Predictions of a model fitted to DFT for materials that may not exist

According to ML-r²SCAN with HSE06 band edges, Hf5Si3 on Si(111), with segregated Mg (remark: this method failed a lab check) has an n-type SBH of 0.4 eV.